Output of a DFT surrogate for possibly hypothetical materials (not simulated directly)

ML-r2SCAN+rVV10, averaged at 300 K predicts that rhombohedral CaSnF6 (space group R-3) has an average effective mass of holes of 15.2 m_0.

ML-r2SCAN+U predicts that ZnMnCr2F8 (space group C2/m) has a hole effective mass of 17.7 m_0.

ML-r2SCAN+rVV10, averaged at 300 K predicts that NaZnN (space group P4/nmm) has an average effective mass of holes of 1.01 m_0.

ML-r²SCAN predicts that Li2TaSbO6 (space group R-3) has a hole effective mass of 2.75 m_0.

ML-r2SCAN+rVV10 predicts that LiAl2AgSn2Se8 (space group P21/c) has a hole effective mass of 2.09 m_0.

ML-r²SCAN predicts that trigonal TlAgZrF6 (space group P312) has a hole effective mass of 13.4 m_0.

ML-r²SCAN predicts that monoclinic LuAgO(SeO4) (space group C2/c) has a hole effective mass of 4.2 m_0.

ML-r2SCAN+rVV10 gives trigonal ordered Rb1.5K0.5NaBi (space group P3m1) a hole effective mass of 2.63 m_0.

ML-r2SCAN+rVV10 gives triclinic C28H32Te4Cr2 (space group P-1) a hole effective mass of 12.8 m_0.

ML-r2SCAN+rVV10 predicts that K3SbTe4 (space group I-43m) has a hole effective mass of 0.93 m_0.

ML-r2SCAN+rVV10 predicts that orthorhombic Cs6W21Se35S13 (space group P212121) has a hole effective mass of 3.6 m_0.

ML-r2SCAN+rVV10 gives hexagonal YMg3As3 (space group P63/mmc) a hole effective mass of 0.49 m_0.

ML-r2SCAN+rVV10 gives orthorhombic Rb2Mg2O2S (space group Pmc21) a hole effective mass of 2.87 m_0.

ML-HSE06 with spin-orbit coupling where it matters, averaged at 300 K, over all directions gives tetragonal Ba2GeAs4 (space group I-42d) an avg. m_h* at the HSE06 level of 0.91 m_0.

ML-r²SCAN predicts that monoclinic LiLa2RuO6 (space group P21/c) has a hole effective mass of 4.6 m_0.

ML-r²SCAN gives TlNbF6 (space group Fm-3m) a hole effective mass of 1.30 m_0.